Machine-learning estimates, not calculations

1. wurtzite ZnO, Nb on Zn's site next to Sr on Zn's site: estimated HSE06 binding energy (positive if they attract) (Nb_Zn(+1) + Sr_Zn(0) → Nb_Zn–Sr_Zn(+1)) 0.06 eV